Machine-learning estimates, not calculations

* A-type lanthanum(III) oxide, tin substituting for lanthanum adjacent to cadmium substituting for lanthanum: surrogate HSE06 binding energy (Cd_La⁻ + Sn_La⁺ ⇌ (Cd_La-Sn_La)⁰, energy cost of separating the pair) 0.4 eV
* θ-Al2O3 [C2/m], Hf on Al's site next to W on Al's site: ML-predicted HSE06 binding energy (Hf_Al⁻ + W_Al⁻ ⇌ (Hf_Al-W_Al)²⁻, energy cost of separating the pair) 0.98 eV
* diamond-cubic Ge [Fd-3m], B on Ge's site next to Ti on Ge's site: surrogate HSE06 binding energy (B_Ge⁻ + Ti_Ge⁰ ⇌ (B_Ge-Ti_Ge)⁻, energy cost of separating the pair) 0.1 eV
* wurtzite GaN [P63mc], Fe on Ga's site next to Na on Ga's site: ML-estimated HSE06 binding energy (Fermi energy at the conduction band edge, energy cost of separating the pair) -0.32 eV